Estimates from a network trained on simulations for known or invented materials:

ML-r²SCAN with HSE06 band edges gives the Lu5Si3/β-Ga2O3(001) contact (remark: this method failed a lab check) an electron injection barrier of -0.13 eV. ML-r²SCAN with HSE06 band edges predicts that the GdSi2/AlGaN2(10-10) contact (remark: this method failed a lab check; 4f levels left out) has an electron injection barrier of 1.64 eV. ML-r²SCAN with HSE06 band edges gives the SnP3/Si(110) contact, with segregated As (remark: this method failed a lab check) an electron injection barrier of 0.16 eV. ML-r²SCAN with HSE06 band edges gives the Pd2Ga/H-terminated diamond(100) contact (remark: this method failed a lab check) an electron injection barrier of 4.91 eV. ML-r²SCAN with HSE06 band edges gives the AuGa/H-terminated diamond(111) contact (remark: this method failed a lab check) an electron injection barrier of 4.80 eV. ML-r²SCAN with HSE06 band edges predicts that the Ru2P/c-BN(110) contact (remark: this method failed a lab check) has an electron injection barrier of 3.02 eV. ML-r²SCAN with HSE06 band edges gives the Hf3Ge2/6H-SiC(0001) contact (remark: this method failed a lab check) an electron injection barrier of 0.73 eV. ML-r²SCAN with HSE06 band edges gives Pt2Ge on Ga2AsSb(001) (remark: this method failed a lab check) an electron injection barrier of 0.21 eV. ML-r²SCAN with HSE06 band edges predicts that the Ti2Ga/InAs(100) contact (remark: this method failed a lab check) has an electron injection barrier of -0.42 eV. ML-r²SCAN with HSE06 band edges gives the V3Ge/CdSe(000-1) contact (remark: this method failed a lab check) an electron injection barrier of 0.21 eV. ML-r²SCAN with HSE06 band edges gives the Au3Zn/GaN(10-10) contact (remark: this method failed a lab check) an electron injection barrier of 1.19 eV. ML-r²SCAN with HSE06 band edges gives ZrPt3 on InAlP2(110) (remark: this method failed a lab check) an electron injection barrier of 1.07 eV.